These calculated values have been blurred a little, so none is exact

Task: estimate the approximate HSE06 result for an aluminum–calcium defect pair (Al(Hf)–Ca(Hf)) in monoclinic HfO2 (space group P2_1/c, no. 14) (remark: the host may rearrange around Al_Hf–Ca_Hf(0); the host may rearrange around Ca_Hf(0)).
Answer: binding energy of the complex (positive if bound) for neutral defects 1.1 eV